Machine-learning estimates, not calculations

Bi4Se3 (0001) on a MgI2 (0001) substrate by ML-estimated r2SCAN+rVV10 (remark: this method failed a lab check: work of separation) -> work per unit area to separate the interface into two free surfaces 0.25 J m⁻²